Within ML-r2SCAN, orthorhombic Zn2RaS3 in No. 44 (300 K) is found to have an isotopically pure κph of 2.55 W/m·K. Sb2GaSe2 in C2/m (at 300 K) was studied in ML-r2SCAN+rVV10, where its isotopically pure κph equals 2.88 W/m·K. Within ML-r2SCAN, tetragonal Be4ZnTe5 in No. 119 (temperature: 300) is found to have an isotropic average of the lattice thermal conductivity tensor at 300 K without isotopic disorder (phonon Boltzmann equation, r2SCAN meta-GGA) of 29.1 W/m·K. Within ML-r2SCAN+U+rVV10, RbMnBr3 in Pnma (at 300 K) is found to have an isotopically pure κph of 0.74 W/m·K. Within ML-r2SCAN, Li2In2AlGe2As in Cmc21 (at 300 K) is found to have an isotopically pure κph of 3.5 W/m·K. Within ML-r2SCAN, rhombohedral CdSr3GeO6 in No. 167 (300 K) is found to have an isotopically pure κph of 4.3 W/m·K. monoclinic Ni3O2H2F4 in No. 14 (300 K) was studied in ML-r2SCAN, where its isotopically pure κph equals 6.6 W/m·K. Within ML-r2SCAN+rVV10, Rb3FeS3 in Cmce is found to have an isotropic average of the lattice thermal conductivity tensor at 300 K without isotopic disorder (phonon Boltzmann equation, r2SCAN meta-GGA) of 0.60 W/m·K. tetragonal MgGeTeO6 in No. 102 (temperature: 300) was studied in ML-r2SCAN, where its isotropic average of the lattice thermal conductivity tensor at 300 K without isotopic disorder (phonon Boltzmann equation, r2SCAN meta-GGA) equals 25.0 W/m·K. trigonal Ga2Ca2S5 in No. 164 (temperature: 300) was studied in ML-r2SCAN+rVV10, where its isotropic average of the lattice thermal conductivity tensor at 300 K without isotopic disorder (phonon Boltzmann equation, r2SCAN meta-GGA) equals 9.7 W/m·K. Within ML-r2SCAN, trigonal RbSbP2O8 in No. 147 (300 K) is found to have an isotopically pure κph of 2.20 W/m·K. rhombohedral GaLiGe2O6 in No. 146 (temperature: 300) was studied in ML-r2SCAN, where its isotropic average of the lattice thermal conductivity tensor at 300 K without isotopic disorder (phonon Boltzmann equation, r2SCAN meta-GGA) equals 10.4 W/m·K.